Machine-learning estimates (not simulated directly).

With ML-r²SCAN + SOC, we obtain for Sn10H6N6O3 (P-1) a conduction band spin-splitting energy of 0.0 meV.

Calculations on the In0.5Ga0.5Sb/Al0.5625Ga0.4375Sb heterojunction, strained to AlSb (001) with ML-HSE06 + SOC yield an estimated band gap of Al0.5625Ga0.4375Sb of 1.22 eV.